Estimates, from a fitted model

# ML-estimated bandgap [eV]
Ba3SnTe4 | 1.55
Sr2Ni0.93Mg0.07WO6 | 3.19
Rb2Al2Ru2O7 | 1.44
Fe0.35In1.65O3 | 2.56
FeSi(OH)6 (P4_2/n, #86) | 3.40
CeK0.2Rb0.8Se4 | 1.53
HoAs2LaO8 | 5.46
LiCa2H7Ru | 2.86